W2HoLiO8 [#13], for T = 300 K / ML-r2SCAN meta-GGA / κL at 100 nm grain size: 1.54 W/m-K
Bi4Ag3La3 [#220], for T = 300 K / ML-r²SCAN+rVV10 / κL at 100 nm grain size: 1.04 W/m-K
In2SrP2 [#11], for T = 300 K / ML-r²SCAN+rVV10 / κL at 100 nm grain size: 2.55 W/m-K
Bi2SeSI2 [#6], for T = 300 K / ML-r²SCAN+rVV10 / κL at 100 nm grain size: 0.75 W/m-K
Sr2(CN2)F2 [P-3m1], at 300 K / ML-r2SCAN meta-GGA / κL at 100 nm grain size: 3.91 W/m-K
Hf3SnO8 [#2], for T = 300 K / ML-r2SCAN meta-GGA / κL at 100 nm grain size: 4.4 W/m-K
BaCdCa2Se4 [P2/m], at 300 K / ML-r²SCAN+rVV10 / κL at 100 nm grain size: 1.04 W/m-K
PdSrBaF6 [#41], for T = 300 K / ML-r²SCAN+rVV10 / κL at 100 nm grain size: 1.14 W/m-K
CrOBr (chromium oxybromide) [#13], for T = 300 K / ML-r²SCAN+U+rVV10 / κL at 100 nm grain size: 10.0 W/m-K
SnCs2PoSe2 [#11], for T = 300 K / ML-r²SCAN+rVV10 / κL at 100 nm grain size: 0.330 W/m-K
SnGeBi2O7 [C2], at 300 K / ML-r²SCAN+U / κL at 100 nm grain size: 1.29 W/m-K
ZrBa2Te2Se2 [#11], for T = 300 K / ML-r²SCAN+rVV10 / κL at 100 nm grain size: 0.71 W/m-K
SeO3 (selenium trioxide) [#14], for T = 300 K / ML-r²SCAN+rVV10 / κL at 100 nm grain size: 3.51 W/m-K
Zn7Hg2F18 [#2], for T = 300 K / ML-r2SCAN meta-GGA / κL at 100 nm grain size: 1.52 W/m-K
TiMgGeO5 [#9], for T = 300 K / ML-r2SCAN meta-GGA / κL at 100 nm grain size: 3.31 W/m-K
Sc2SeS2 [#71], for T = 300 K / ML-r²SCAN+rVV10 / κL at 100 nm grain size: 6.4 W/m-K
InCaRbS2 [#54], for T = 300 K / ML-r²SCAN+rVV10 / κL at 100 nm grain size: 0.96 W/m-K
SnMg4Na4Ge2Se12 [#2], for T = 300 K / ML-r2SCAN meta-GGA / κL at 100 nm grain size: 0.58 W/m-K
BeCa2O3 [#36], for T = 300 K / ML-r2SCAN meta-GGA / κL at 100 nm grain size: 5.8 W/m-K
YBi7Ge6O24 [R3], at 300 K / ML-r2SCAN meta-GGA / κL at 100 nm grain size: 0.92 W/m-K
NdAlO3 [Pnma], at 300 K / ML-r2SCAN meta-GGA / κL at 100 nm grain size: 5.4 W/m-K
NiMnTi2O6 [R3], at 300 K / ML-r²SCAN+U / κL at 100 nm grain size: 5.5 W/m-K
Al2MgTe4 [#25], for T = 300 K / ML-r²SCAN+rVV10 / κL at 100 nm grain size: 3.96 W/m-K
Ra2(SiN2)F2 [P-3m1], at 300 K / ML-r2SCAN meta-GGA / κL at 100 nm grain size: 2.10 W/m-K
Gd2YScTe2O12 [P-1], at 300 K / ML-r²SCAN+U / κL at 100 nm grain size: 2.74 W/m-K
Ag2Sc2ThS6 [P-31m], at 300 K / ML-r2SCAN meta-GGA / κL at 100 nm grain size: 0.89 W/m-K
ZrAg2BaS4 [#23], for T = 300 K / ML-r²SCAN+rVV10 / κL at 100 nm grain size: 0.55 W/m-K
RhYSr3O6 [#167], for T = 300 K / ML-r2SCAN meta-GGA / κL at 100 nm grain size: 4.4 W/m-K
CuSiO3 (copper metasilicate) [#12], for T = 300 K / ML-r²SCAN+rVV10 / κL at 100 nm grain size: 8.1 W/m-K
GdAsO3 [#62], for T = 300 K / ML-r2SCAN meta-GGA / κL at 100 nm grain size: 3.65 W/m-K
BaSr2MgTe4 [P2/m], at 300 K / ML-r²SCAN+rVV10 / κL at 100 nm grain size: 1.00 W/m-K
AlKCs2Sb2 [#72], for T = 300 K / ML-r2SCAN meta-GGA / κL at 100 nm grain size: 0.69 W/m-K